Compound & Symmetry & Case & Functional & Remark & Result \\
\hline
Ba2H2S & P-3m1 & - & ML-r²SCAN & - & estimated band gap 2.53 eV \\
Cu2Te & P43212 & I on Te's site, in the growth that favours it most & ML-r2SCAN with HSE06 band edges & further charges may be stable & defect formation enthalpy with the Fermi energy at midgap 1.44 eV \\
SrZr0.75Ti0.25O3/PbHfO3 on LaInO3(001) & - & - & an ML model of a dielectric-dependent hybrid with spin–orbit coupling & this method failed a lab check & ΔEc (PbHfO3 relative to SrZr0.75Ti0.25O3) -0.22 eV \\
bilayer Li2WSe4 & - & - & ML-r2SCAN+rVV10 & this method failed a lab check & W_sep 0.205 J/m^2 \\
HgLi2I4 & I-4 & - & ML-r2SCAN+rVV10 & - & mh* 1.50 mₑ \\
MgAg/α-Ga2O3(0001) contact & - & - & ML-r2SCAN with HSE06 band edges & this method failed a lab check & Ec − EF at the interface 0.09 eV \\
(0001)-oriented GaCdAgS3 surface & R-3 & - & ML-r²SCAN & - & ionisation energy 5.71 eV \\
In2NaKBr8 & I-4m2 & - & ML-r2SCAN+rVV10 & - & mh* 3.6 mₑ \\
MgCd3S4 & P-43m & neutral S vacancy, S-rich & ML-r2SCAN+rVV10 & - & defect formation enthalpy ΔHf 3.25 eV \\
AlIn/amorphous HfSiO4 interface & - & - & ML-r²SCAN & a learned potential made the glass; this method failed a lab check & effective metal work function 4.05 eV \\
AlP0.625As0.375–Mg0.5Hg0.5S heterointerface, strained to AlP (001) & - & - & ML-HSE06 with spin–orbit coupling & this method failed a lab check & ΔEc (Hg0.5Mg0.5S relative to AlAs0.375P0.625) -0.58 eV \\
Zr6CuC4 & Cmcm & - & ML-r²SCAN & - & modulus of elasticity in shear 114 GPa \\